To the reader: each result here is what a machine-learned model estimates the named functional would give, not a calculation or measurement. Some random noise has been added.

As for the complex formed by the N self-interstitial and Cr at the Ga position in wurtzite gallium nitride, the binding energy of the complex for neutral defects (energy released on pairing) with ML-HSE06 comes out at 1.93 eV.
Based on ML-HSE06, the pairwise binding energy for one manganese atom adsorbed on the sheet and a single titanium adatom on neighbouring sites in ML WS2 (remark: all defects neutral) is estimated at 3.8 eV.
Question: For an iron–sulfur defect pair (Fe_i–S_O) in hafnon (hafnium orthosilicate), what is the pairing energy (neutral pair from neutral constituents, energy cost of separating the pair) in ML-HSE06? Answer: 0.54 eV.
Note that the ML-HSE06 binding energy (positive if they attract) (between neutral defects) for the W-Pd pair (Wᵢ–Pdᵢ) in cuprite Cu₂O is about 2.54 eV.
[ML-HSE06] The association energy (neutral defects, positive means attraction) for H on O's site next to Mn on La's site in hexagonal La2O3 (P-3m1) is about 0.3 eV.
As for the Be–Mn complex (Be_La–Mn_i) in hexagonal lanthana, the binding energy of the complex (neutral defects, energy cost of separating the pair) with ML-HSE06 comes out at 5.12 eV.
The ML-HSE06 value of the E_bind for neutral pair from neutral constituents (energy cost of separating the pair) for Fe_Hf–F_O in monoclinic HfZrO4 (Pc, chemically ordered alloy) is about 5.1 eV.
When cobalt on the yttrium site next to hafnium on the yttrium site in cubic yttria (Ia-3, No. 206) is treated with ML-HSE06, the binding energy E_b (positive = bound) for neutral defects is about 0.89 eV.
At the ML-HSE06 level, the pair binding energy (neutral defects, energy cost of separating the pair) for Sn on Si's site next to interstitial Zr in α-quartz SiO2 (P3221) is 4.3 eV.
The ML-HSE06 value of the binding energy of the complex (neutral defects, positive if bound) for a Sc interstitial defect neighboring a N-on-O substitution in ferroelectric orthorhombic HfO2 is about 4.5 eV.
Our ML-HSE06 estimate of the pairing energy (positive = bound) for neutral pair from neutral constituents for Ca on Sr's site next to Zn on Ti's site in tetragonal SrTiO3 (I4/mcm) is 0.96 eV.
The predicted binding energy of the complex for neutral pair from neutral constituents (positive = bound) for the Co_Al–Hf_i complex in 2H-aluminum nitride, using ML-HSE06, is about 5.1 eV.
The ML-HSE06 prediction for the E_bind for neutral pair from neutral constituents (positive = bound) of C_O–S_O in rock-salt magnesium monoxide is 0.26 eV.
